ML estimates for real and hypothetical materials (not simulated directly):

With ML-r2SCAN, we obtain for a (0 0 1)-oriented surface of Sc$_{6}$Ni$_{2}$Au (Immm, orthorhombic) a surface energy of 1.43 J/m2.